Estimated by a model fitted to DFT

I-42d CuInS2(110) on Fm-3m MgSe(100)
functional: estimated r²SCAN+rVV10
work of separation: 0.65 J/m²

monoclinic SrAl₄O₇(110) on a zircon-type ZrSiO₄(110) substrate
functional: estimated r²SCAN+rVV10
work of separation: 1.83 J/m²

tetragonal TaP(103) on a cubic InSb(110) substrate
functional: estimated r²SCAN+rVV10
remark: this method failed a lab check: work of separation
work of separation: 0.86 J/m²

tetragonal Zr₃Si(100) on a cubic Laves phase YRh₂(100) substrate
functional: estimated r²SCAN+rVV10
work of separation: 4.07 J/m²

cubic LaMg(110) on a cubic Co₂MnGa(110) substrate
functional: estimated r²SCAN+rVV10
work of separation: 2.91 J/m²

tetragonal Ti₂N(210) on a full-Heusler Co₂FeAl(110) substrate
functional: estimated r²SCAN+rVV10
work of separation: 4.04 J/m²

cubic MnO(100) on an orthorhombic PtGeSe(010) substrate
functional: estimated r²SCAN+rVV10
work of separation: 0.76 J/m²

F-43m GaN(110) on P42/mnm CoF2(100)
functional: estimated r²SCAN+rVV10
work of separation: 2.67 J/m²